Estimated by a model fitted to DFT

film of RuO2(101) on Os(10-10)
functional: surrogate r2SCAN+rVV10
W_sep: 3.5 J/m2

film of TiSi(110) on LiNbO2(0001)
functional: surrogate r2SCAN+rVV10
remark: this method failed a lab check: work of separation
W_sep: 0.9 J/m2

film of MoSi2(101) on LaMg(100)
functional: surrogate r2SCAN+rVV10
W_sep: 2.8 J/m2

Fd-3m ScNi2(110) on Fddd Ag2SeO4(011)
functional: surrogate r2SCAN+rVV10
remark: this method failed a lab check: work of separation
W_sep: 3.2 J/m2

film of BaAg5(10-10) on NiSb(0001)
functional: surrogate r2SCAN+rVV10
W_sep: 2.2 J/m2

Fd-3m HfW2(111) on P6/mmm La10Si8O3(10-10)
functional: surrogate r2SCAN+rVV10
W_sep: 3.5 J/m2

film of Pd2Ge(11-21) on Hf(10-11)
functional: surrogate r2SCAN+rVV10
W_sep: 3.9 J/m2

Ti(0001)/SrO(110) interface
functional: surrogate r2SCAN+rVV10
remark: this method failed a lab check: a work of adhesion's change between two substrates
W_sep: 2.3 J/m2

Im-3m Ir3Ge7(100) on Pm-3m NbO(100)
functional: surrogate r2SCAN+rVV10
W_sep: 3.5 J/m2

film of Bi2SiO5(110) on SiGe(110)
functional: surrogate r2SCAN+rVV10
W_sep: 1.9 J/m2

film of NdPt2(110) on AlB2-type YSi2(10-11)
functional: surrogate r2SCAN+rVV10
W_sep: 3.1 J/m2

Pnnm NiSb2(010) on Fm-3m HgF2(111)
functional: surrogate r2SCAN+rVV10
remark: this method failed a lab check: work of separation
W_sep: 1.4 J/m2

film of Ti2C(100) on Rh2S3(100)
functional: surrogate r2SCAN+rVV10
remark: this method failed a lab check: work of separation
W_sep: 3.5 J/m2

P-3m1 Ge2As2Te5(0001) on R-3m RbTmO2(0001)
functional: surrogate r2SCAN+rVV10
W_sep: 0.3 J/m2

film of ZrPtGe(100) on TiGa3(001)
functional: surrogate r2SCAN+rVV10
W_sep: 3.2 J/m2

Mo(110)/Pb-terminated PbTiO3(100) interface
functional: surrogate r2SCAN+rVV10
remark: this method failed a lab check: a work of adhesion's change between two substrates
W_sep: 1.2 J/m2

film of LaGa2(0001) on LaZn(100)
functional: surrogate r2SCAN+rVV10
W_sep: 2.8 J/m2

Fd-3m LaPt2(100) on Fd-3m YRh2(100)
functional: surrogate r2SCAN+rVV10
W_sep: 4.3 J/m2

film of MgAl2C2(10-11) on CaSb2O6(11-20)
functional: surrogate r2SCAN+rVV10
W_sep: 1.8 J/m2

Pm-3m VIr3(100) on I-4 Cu2ZnGeTe4(001)
functional: surrogate r2SCAN+rVV10
remark: this method failed a lab check: work of separation
W_sep: 3.5 J/m2

film of NaTmS2(10-14) on Ca2Sn(001)
functional: surrogate r2SCAN+rVV10
W_sep: 1 J/m2

Ta(110) on TiAl-ended Ti3AlC(001) (antiperovskite structure)
functional: surrogate r2SCAN+rVV10
remark: this method has passed no lab check, and failed one on pairs that react
W_sep: 3.6 J/m2

film of MgBr2(0001) on NaYS2(0001)
functional: surrogate r2SCAN+rVV10
W_sep: 0.3 J/m2

film of Mo(110) on LaMg2(110)
functional: surrogate r2SCAN+rVV10
W_sep: 2.8 J/m2

film of Ir2Si(001) on CaCN2(11-20)
functional: surrogate r2SCAN+rVV10
remark: this method failed a lab check: work of separation
W_sep: 1.1 J/m2

film of BiTaO4(010) on LaInO3(110)
functional: surrogate r2SCAN+rVV10
W_sep: 1.1 J/m2

film of B6P(10-11) on As2Se3(010)
functional: surrogate r2SCAN+rVV10
W_sep: 2.2 J/m2

film of Ni3B(001) on Ta2Si(101)
functional: surrogate r2SCAN+rVV10
W_sep: 4.9 J/m2

film of GdNbO4(010) on hexagonal CdSe(11-20)
functional: surrogate r2SCAN+rVV10
W_sep: 0.5 J/m2

Rh(111)/HfSi2(101) interface
functional: surrogate r2SCAN+rVV10
remark: this method has passed no lab check, and failed one on pairs that react
W_sep: 4.6 J/m2

film of Ta(111) on GaPO4(0001)
functional: surrogate r2SCAN+rVV10
remark: this method failed a lab check: work of separation
W_sep: 3.6 J/m2

film of SrNb4O6(001) on BaSnO3(100)
functional: surrogate r2SCAN+rVV10
remark: this method failed a lab check: work of separation
W_sep: 3.4 J/m2